# Properties predicted by machine learning for known or invented materials (not first-principles results)

CaGe$_{4}$Rh$_{2}$ (space group Cmcm, #63) | ML-r²SCAN | universal anisotropy index 0.60
MoTi$_{5}$N$_{6}$ (space group P4/mmm, #123) | ML-r²SCAN | universal anisotropy index 0.271